Neural-network predictions for possibly hypothetical materials (not simulated directly).

| Crystal | Space group | Functional | Remark | Result |
|---|---|---|---|---|
| MgI₂(011̄1)/tetragonal BaTiO₃(100) interface | - | ML-r²SCAN+rVV10 | this method failed a lab check | work of separation (WoS) 0.7 J/m² |
| ThH2Te | Pmmn | ML-r2SCAN | - | isotope-pure κ_ph at T = 300 K, averaged over directions (BTE, r2SCAN) 10 W m-1 K-1 |
| AlCoIrZr (3 3 1) surface | F4̄3m | ML-r2SCAN | - | surface energy γ 2.3 J/m² |
| Ca₃O₈V₂ | I4₁/a | ML-DD-RSH-CAM with spin-orbit coupling | - | estimated electronic band gap 6.3 eV |